Machine-learning estimates, not calculations

KLaO<sub>2</sub>(0001) [R-3m] on CuGaS<sub>2</sub>(110) [I-42d]; ML-predicted r2SCAN+rVV10; work of interfacial separation 0.3 J/m²
Nb<sub>5</sub>Te<sub>4</sub>(100) [I4/m] on FeRh(110) [Pm-3m]; ML-predicted r2SCAN+rVV10; work of interfacial separation 1 J/m²
Fm-3m Pt(111) on F-43m CdSe(111)A; ML-predicted r2SCAN+rVV10 (remark: this method failed a lab check: work of separation); work of interfacial separation 1.9 J/m²
I4/mmm In(001) on Pm-3m Ti3AlC(110); ML-predicted r2SCAN+rVV10; work of interfacial separation 3.1 J/m²
RhTe(10-10) [P6<sub>3</sub>/mmc] on LaGaO<sub>3</sub>(001) [Pnma]; ML-predicted r2SCAN+rVV10 (remark: this method failed a lab check: work of separation); work of interfacial separation 0.4 J/m²
Fm-3m Rh(100) on P63/mmc Be(10-11); ML-predicted r2SCAN+rVV10; work of interfacial separation 5.4 J/m²
AuSn<sub>4</sub>(010) [Ccce] on ScPd<sub>3</sub>(100) [Pm-3m]; ML-predicted r2SCAN+rVV10; work of interfacial separation 2.7 J/m²
Pd<sub>4</sub>S(001) [P-42<sub>1</sub>c] on MgCu<sub>2</sub>(100) [Fd-3m]; ML-predicted r2SCAN+rVV10; work of interfacial separation 3.9 J/m²